Estimates from a network trained on simulations for possibly hypothetical materials:

When a K$_{4}$GdNp$_{3}$O$_{12}$(110) slab [#14] (from the bulk band edges) is calculated with ML-r2SCAN, the ionization potential (IP) is 4.4 eV.